Properties predicted by machine learning for known or invented materials (not calculations)

ML-r2SCAN run on lanthanum iridium oxide LaIrO₄ in P2₁/c, (103̄) surface finished: work function = 5.3 eV
ML-r2SCAN run on Ge₂BiW₂Au₃(001) slab in I4/mcm finished: work function = 4.3 eV
ML-r2SCAN run on Zr2S3 in C2/m, (001) surface finished: work function = 3.1 eV
ML-r2SCAN run on manganese iridium antimonide Mn₃Ir₂Sb₃ in Imm2, (010) surface finished: work function = 4.5 eV
ML-r2SCAN run on intermetallic LaPd₂(001) slab in P4/nmm finished: work function = 3.0 eV
ML-r2SCAN run on strontium palladium phosphide SrPdP in I4₁md, (001) surface finished: work function = 2.1 eV
ML-r2SCAN run on intermetallic Pd₂FeMg(102) slab in P4/mmm finished: work function = 4.3 eV
ML-r2SCAN+rVV10 run on calcium silver antimonide Ca₂AgSb in Fm3̄m, (110) surface finished: work function = 3.2 eV
ML-r2SCAN run on intermetallic In₄PbSn₃(110) slab in I4/mcm finished: work function = 4.1 eV
ML-PBEsol run on MgTi₈Zn₃Co₉Ir₂₇(213̄0) slab in P3m1 finished: work function = 4.9 eV
ML-r2SCAN run on magnesium germanium arsenide(001) slab in I4₁/amd finished: work function = 4.7 eV
ML-r2SCAN run on barium cobalt germanide BaCoGe₂ in Cmcm, (101) surface finished: work function = 3.2 eV